crystal & space group & case & method & remark & result \\
\hline
Mg$_{2}$TeH$_{14}$C$_{8}$N$_{4}$O$_{11}$ & #1 & - & ML-r2SCAN+rVV10 & - & hole mass 8.2 m_e \\
CsRbCuP (cesium rubidium copper phosphide) & #11 & O substitutional on P & ML-r2SCAN+rVV10 with HSE06 band edges & further charges may be stable & transition level above valence band (0/-1) 1.40 eV \\
BaCu2S2 & Pnma & Cu migration by the interstitial mechanism, charge: 2, path: the easiest & ML-r2SCAN+rVV10 on a learned potential's paths & - & migration barrier 0.20 eV \\
C40 NbGe$_{2}$(10-10)/hexagonal AlN(11-20) stack, fit 3 & - & - & ML-r2SCAN+rVV10 with HSE06 band edges & this method failed a lab check & electron barrier 2.63 eV \\
amorphous In48Mg33Sb13Sn6 oxide & - & - & ML-r2SCAN+rVV10 & a learned potential made the glass & density 5.84 g/cm³ \\
CdZnS$_{2}$ (cadmium zinc sulfide) & #8 & S–Cd exchange defect, charge: 0 & ML-r2SCAN+rVV10 & - & energy to exchange two nearby atoms 5.19 eV \\
sillenite Bi$_{12}$SiO$_{20}$(100) on top of ferroelectric orthorhombic ZrO$_{2}$(100) & - & - & ML-r2SCAN+rVV10 with HSE06 band edges & - & valence offset (film less substrate) 0.78 eV \\
YSbO4 & C2/c & interstitial O & ML-r2SCAN with HSE06 band edges & further charges may be stable & transition level above valence band (+1/0) 1.31 eV \\